Task: estimate the ML-r2SCAN result for Pd10Ti4Zr (space group P4_2/mnm).
Answer: formation enthalpy -0.67 eV per atom

Q: What does ML-r2SCAN+rVV10 give for US2Br2 (space group C2/m)?
A: The formation enthalpy is -1.40 eV per atom.

Task: estimate the ML-rev-vdW-DF2 result for YTlO2 (space group P1).
Answer: formation enthalpy -2.49 eV per atom

Task: estimate the ML-r2SCAN result for In2MgSrBa2 (space group Pmc2_1).
Answer: formation enthalpy -0.40 eV per atom

Q: What does ML-r2SCAN give for Ti4Zr3ScTlO16 (space group P1)?
A: The formation enthalpy is -3.33 eV per atom.

Task: estimate the ML-r2SCAN+rVV10 result for Pd2Bi5Eu3K3 (space group R32).
Answer: formation enthalpy -0.70 eV per atom

Task: estimate the ML-r2SCAN result for W2N (space group I4_1/amd).
Answer: formation enthalpy -0.12 eV per atom

Task: estimate the ML-r2SCAN result for In3Ni3Sr (space group Pmmn).
Answer: formation enthalpy -0.26 eV per atom